Surrogate-model predictions for known or invented materials (not first-principles results)

Compound & Symmetry & System & Functional & Remark & Result \\
\hline
Chevrel-phase Mo3Te4 & - & (10-11) surface & an ML model of the study of adsorption in HSE06+D4 (starting from r²SCAN's structures) & - & adsorption energy of H by HSE06+D4 0.0 eV \\
amorphous Ga48In32W12Lu8 oxide & - & - & ML-r²SCAN with HSE06's shift & a learned potential made the glass; this method failed a lab check & estimated Tauc gap 3.6 eV \\
cubic Cu24MgAl7S32 & P-43m, #215 & - & ML-r²SCAN & - & shear modulus 27 GPa \\
amorphous Ho2O3 on SiGe3 & - & - & ML-r²SCAN with hybrid band edges & a learned potential made the glass; this method failed a lab check; 4f levels left out & electron barrier 2.1 eV \\
iridium(111)–wolframite-structured magnesium tungstate (010) interface & - & - & ML-r²SCAN+rVV10 with HSE06 band edges & - & electron barrier 1.1 eV \\
orthorhombic Cs6Fe3As2Sb4 & Cmcm, #63 & - & ML-r²SCAN & - & electronic permittivity by r2SCAN 8 \\
Ti3AlC2 on O-terminated diamond(001) & - & - & ML-r²SCAN & - & interface energy -6.6 J/m² \\
PdAu3Hg4 & P4/mmm & (421) surface & ML-GGA-PBEsol & - & work function 4.6 eV \\
Sc & I4/mmm & dilute Ga solute & ML-r²SCAN & - & heat of solution from its element -1.3 eV \\
Fe8Ga & R-3 & (22-43) surface & ML-r²SCAN & - & surface energy 2.4 J/m² \\
HfZr2Mn8Al & Cm & - & ML-r²SCAN & - & resistivity at 300 K 118 μΩ cm \\
BaxPb1−xHfO3 (x = 0.5)/lanthanum scandate heterojunction on BaSn0.5Ge0.5O3(001) & - & - & an ML model of a dielectric-dependent hybrid+SOC & this method failed a lab check & hole barrier from the first layer into the second 0.5 eV \\
Si25B17P58 glass & - & - & ML-r²SCAN & a learned potential made the glass; the modulus is about 15% above a fully relaxed glass's & Young's modulus 74 GPa \\
hexagonal Na2MgZnP2 & P-6m2, #187 & interstitial hydrogen & an ML model of the study of a defect (r²SCAN, against HSE06's band edges) & further charges may be stable & defect's formation energy in mid-gap, under the growth that favours it 1.4 eV \\
Fm-3m Pd(111) on Pnma GeSe(100) & - & - & ML-r²SCAN+rVV10 with HSE06 band edges & this method failed a lab check & electron barrier 0.6 eV \\
tetragonal La2Rh3PtSi4 & P-4m2, #115 & (114) surface & ML-r²SCAN & - & work function 3.8 eV \\
orthorhombic Ti2SiB2 & Cmmm, #65 & (001) surface & ML-r²SCAN & - & surface energy 2.6 J/m² \\
tetragonal Sn & I4_1/amd, #141 & dilute In solute & ML-r²SCAN & - & heat of solution from its element 0.2 eV \\
orthorhombic Ag14ZnSb & Amm2, #38 & Ag and Zn on each other's sites, charge: 0 & ML-r²SCAN & - & energy to exchange two nearby atoms -0.1 eV \\
monoclinic molybdenum dioxide (100)/cubic zirconium carbide (100) interface & - & - & ML-r²SCAN+rVV10 & this method failed a lab check & work of separation 1.5 J/m² \\
orthorhombic PbCO4 & Cmmm, #65 & - & ML-r²SCAN & - & bulk modulus 108 GPa \\
orthorhombic Cs2Na4CrInH12 & Cmcm, #63 & - & ML-r²SCAN & - & energy of formation -0.2 eV per atom \\
triclinic Sr3Ga2As4 & P1, #1 & arsenic vacancy defect & ML-HSE & further charges may be stable & transition level above valence band (0/-1) 0.8 eV \\
AlTi/amorphous hafnium silicate interface & - & - & ML-r²SCAN & a learned potential made the glass & unrelaxed work of separation 1.6 J/m² \\